Machine-learning estimates, not calculations

| formula | method | remark | work of separation [J/m²] |
|---|---|---|---|
| P63/mmc Cd(0001) on I-4 Ni3P(100) | ML-predicted r2SCAN+rVV10 | - | 1.94 |
| K(111)/TiW(111) [bcc (111)] interface | ML-predicted r2SCAN+rVV10 | - | 1.17 |
| Nb4O5(100)/LaMg3(110) interface | ML-predicted r2SCAN+rVV10 | - | 2.4 |
| NiGe(101)/Ag3AsS4(010) interface | ML-predicted r2SCAN+rVV10 | this method failed a lab check: work of separation | 1.55 |
| Mo3Si(111)/ZnCl2(110) interface | ML-predicted r2SCAN+rVV10 | this method failed a lab check: work of separation | 1.48 |
| P-6m2 MoP(0001) on I-42d CuPN2(110) | ML-predicted r2SCAN+rVV10 | this method failed a lab check: work of separation | 3.42 |
| B13C2(0001)/K3P(10-10) interface | ML-predicted r2SCAN+rVV10 | this method failed a lab check: work of separation | 1.08 |
| Re(0001) on SiO2(100) (rutile structure) | ML-predicted r2SCAN+rVV10 | this method failed a lab check: a work of adhesion's change between two substrates | 0.48 |